Within ML-r2SCAN, Sr2Au3Ge (space group Pmm2, no. 25) is found to have an estimated band gap with SOC of 0.00 eV.